Neural-network predictions for possibly hypothetical materials.

We ran ML-r2SCAN with HSE06's shift on non-crystalline Se0.46Te0.41Ga0.13 (remark: a learned potential made the glass; this method failed a lab check) and found that its predicted Eg (Tauc) is 0.75 eV. When amorphous Ti89Y11 oxide is calculated with ML-r2SCAN with HSE06's shift (remark: a learned potential made the glass; this method failed a lab check), the predicted Eg (Tauc) is 4.06 eV.